Estimates, from a fitted model

# ML-estimated energy gap [eV]; ML-estimated temperature of fusion [K]
Ga3Te2Se0.8S0.2, 1.58, 1094
Nd2Ca3Ga4S12 (neodymium calcium gallium sulfide), 3.05, 1350
Bi2Te0.96S2.04, 0.33, 1003
orthorhombic Lu1.88Ho0.12Se3 (lutetium holmium selenide) [Fddd], 2.15, 1930
Rb2SrSnS4 (rubidium strontium tin sulfide), 3.18, 1266
AlH3NF3, 9.51, 719
Rb4Zn(GeSe3)2, 2.39, 991
Li3Sb0.6Bi0.4, 0.90, 1198
RbLu7Se11 (rubidium lutetium selenide), 1.82, 1908
K4SnS4 (potassium tin sulfide), 2.87, 1028
CsSnCl1.6Br1.4, 2.27, 650
Na0.39La0.61AsSe2, 1.61, 1058
Sr8.007Ge2.043Bi7.849In0.1Se24, 0.74, 1204
LaZn2.2Hg0.8P3 (lanthanum zinc mercury phosphide), 0.48, 1336
ZnSrGeSe4, 2.45, 1202
InSnS3 (indium tin sulfide), 1.44, 1025
BaTiN2 (barium titanium nitride), 1.64, 1951
KZn2BiS4 (potassium zinc bismuth sulfide), 1.85, 1131
GePb2Se4, 1.14, 922
Nd3WO7 (neodymium tungsten oxide), 2.45, 2221
Ru2Na2Si2O9, 1.04, 1353
Ho2Te2Se, 1.15, 1784
PGdSe1.8S0.2O8, 5.52, 1101
MoSBr4, 1.79, 475